Estimated by a model fitted to DFT

At the ML-estimated r2SCAN+rVV10 level, P4/mmm NbRu(111) on P63/mmc Dy(10-10) shows a work of separation of 3.79 J/m².
According to ML-estimated r2SCAN+rVV10, P63/mmc Hf2S(0001) on P63/mmc WB2(0001) has a work of separation of 5.86 J/m².
At the ML-estimated r2SCAN+rVV10 level, cubic neodymium monoselenide (100) deposited on trigonal actinium oxide (0001) (remark: this method failed a lab check: work of separation) shows a work of separation of 0.95 J/m².
At the ML-estimated r2SCAN+rVV10 level, PbFCl-type lanthanum fluorosulfide (001) deposited on zircon-type hafnium silicate (110) shows a work of separation of 0.61 J/m².
At the ML-estimated r2SCAN+rVV10 level, orthorhombic diniobium carbide (100) deposited on hexagonal Sc5Ge3(0001) shows a work of separation of 3.22 J/m².
According to ML-estimated r2SCAN+rVV10, I4/mcm Hf2Si(211) on Fm-3m ZrN(100) has a work of separation of 2.25 J/m².
According to ML-estimated r2SCAN+rVV10, F-43m AlAs(110) on Pnma NdRhO3(001) has a work of separation of 2.45 J/m².
At the ML-estimated r2SCAN+rVV10 level, cubic YIr2(110) deposited on orthorhombic BaPd(010) shows a work of separation of 2.26 J/m².